Calculated results with some random noise added

At the approximate DFT-HSE06 level, a substitutional beryllium impurity at the silicon site adjacent to a substitutional vanadium impurity at the silicon site in 4H-SiC (remark: at or just beyond a band edge in HSE06) shows a (2-/3-) CTL below the CBM of 0.02 eV. According to approximate HSE06, B on Si's site next to Ti on Hf's site in hafnon (HfSiO4) has a transition level above valence band (-2/-3) of 6.76 eV. According to approximate r2SCAN, interstitial C diffusion in YF3 [Pnma] (orthorhombic, charge +4) has a migration energy (along [0 1 0]) of 2.07 eV. At the approximate HSE06 level, a single Si vacancy in the first coordination shell of the Hf-on-Si substitution in α-quartz SiO2 [P3221] (remark: the host may rearrange around Hf_Si–v_Si(-1); Hf_Si–v_Si(-4) can rearrange into a lower defect; Hf_Si–v_Si(-4) has rearranged away from the named sites; Hf_Si–v_Si(-4) may not be converged; Hf_Si–v_Si can rearrange into a lower defect) shows a ε(-1/-4) − E_V of 5.57 eV. At the approximate r2SCAN level, Mo migration by the interstitial mechanism in GeO2 [P42/mnm] (rutile, charge +5, unpaired electrons: 1) (remark: r2SCAN's barrier changed by +0.49 eV from the smaller supercell to the larger, so it may not be converged in the cell's size) shows a diffusion barrier (along [0 1 0]) of 2.13 eV. According to approximate HSE06, P on Si's site next to a vacancy of Ge in SiGe, ordered as zinc blende (the real alloy is random) (remark: P_Si–v_Ge(+1) can rearrange into a lower defect; P_Si–v_Ge(0) can rearrange into a lower defect; at or just beyond a band edge in HSE06) has a +1/0 level, VBM-referenced of 0.31 eV. According to approximate HSE06, Ca(i)^+2 in silicon has a long-range migration barrier (in all three dimensions) of 1.45 eV. According to approximate HSE06, Ge in place of one Y atom paired with Zr in place of one Y atom in cubic Y2O3 [Ia-3] has a neutral complex dissociation energy of 2.48 eV. According to approximate HSE06, B on La moving with a neighbouring V_La, q = -3 in hexagonal La2O3 has a migration barrier (within the (0 0 1) plane) of 2.32 eV. According to approximate HSE06, a vacancy on the O sublattice with a single Ca atom replacing Ga as its nearest neighbour in monoclinic Ga2O3 has a ε(+2/+1) referenced to the valence band edge of 0.4 eV. According to approximate HSE06, the nearest-neighbour pair of N occupying one C site and substitutional B on the C site in C [Fd-3m] has an association energy for B_C(-1) + N_C(+1) → B_C–N_C(0) of 2.02 eV. According to approximate HSE06, a vacancy left by a missing Be atom directly beside the Be monovacancy in wurtzite BeO (remark: v_Be–v_Be can rearrange into a lower defect) has a thermodynamic 0/-1 level above the valence band of 1.59 eV. According to approximate r2SCAN, Zr atom at an interstitial site in the +4 charge state in SnO2 (rutile) has a hopping barrier for long-range diffusion (along [0 0 1]) of 1.27 eV. According to approximate HSE06, La on Hf's site next to Ta on Hf's site in HfZrO4 [Pc] (an ordered alloy) (remark: some electrons of La_Hf–Ta_Hf(-3) may be the host's own) has a ε(-2/-3) − E_V of 5.37 eV. At the approximate HSE06 level, Ti on Hf's site next to Zr on Hf's site in monoclinic HfO2 [P21/c] shows a stabilization energy of the pair in Ti_Hf(+1) + Zr_Hf(0) → Ti_Hf–Zr_Hf(+1) of -0.06 eV. According to approximate r2SCAN, Pd_i^0 in bulk hexagonal BN has a long-range migration barrier (within the (0 0 1) plane) of 0.15 eV. At the approximate r2SCAN level, the Au interstitial in the +1 charge state in CdTe (zinc-blende) shows a diffusion barrier (in all three dimensions) of 0.92 eV. According to approximate HSE06, the C-on-Al substitution in the first coordination shell of F at a site normally held by O in corundum (Al2O3) (remark: C_Al–F_O(-3) has rearranged away from the named sites; C_Al–F_O can rearrange into a lower defect) has a ε(0/-3) referenced to the valence band edge of 5.27 eV. At the approximate HSE06 level, the 1NN complex of the Li-on-Zn substitution with a vacancy on the Zn sublattice in wurtzite ZnO (remark: Li_Zn probably holds its hole too weakly here) shows a pair binding energy (Li_Zn(-1) + v_Zn(0) → Li_Zn–v_Zn(-1)) of 0.47 eV. At the approximate HSE06 level, a Hf_In substitution next to a F atom at an interstitial site in InGaZnO4 [P2/m] (an ordered alloy) (remark: Hf_In–F_i(+2) can rearrange into a lower defect; Hf_In–F_i can rearrange into a lower defect; F_i(+1) can rearrange into a lower defect; F_i can rearrange into a lower defect) shows a binding energy associated with Hf_In(+1) + F_i(+1) → Hf_In–F_i(+2) of -0.26 eV. At the approximate HSE06 level, a vacancy of O next to a vacancy of Zr in monoclinic ZrO2 (remark: the host may rearrange around v_O–v_Zr(0); the host may rearrange around v_Zr(0); v_Zr can rearrange into a lower defect) shows a neutral-state association energy of 5.85 eV. At the approximate HSE06 level, a single Zn atom replacing In in the first coordination shell of Mg at a site normally held by In in cubic In2O3 shows a charge transition level (0/-2) below the conduction band minimum of 1.18 eV. At the approximate HSE06 level, Ti_Ga with a neighbouring V_Ga [-2] in wurtzite GaN shows a migration barrier (within the (0 0 1) plane) of 2.06 eV. At the approximate HSE06 level, the 1NN complex of P at a site normally held by Si with a vacancy on the Si sublattice in zircon (ZrSiO4) (remark: the host may rearrange around P_Si–v_Si(+2); P_Si–v_Si(+1) can rearrange into a lower defect; the host may rearrange around P_Si–v_Si(+1); P_Si–v_Si can rearrange into a lower defect; a lower state of P_Si–v_Si(+2) may be missing) shows a +2/+1 level relative to the VBM of 1.92 eV.